Properties predicted by machine learning for materials that may not exist (not first-principles results)

| formula | symmetry | method | elastic constant C66 [GPa] |
|---|---|---|---|
| MnTiAl₂ | P4/mmm, tetragonal | ML-r2SCAN | 99.8 |
| Sr₆In₂Al | Pm, monoclinic | ML-r2SCAN | 16.1 |
| K2PbSc2O6 | C2/m | ML-r2SCAN | 64.6 |
| BaLaAlSe₄ | P1, triclinic | ML-r²SCAN+rVV10 | 20.3 |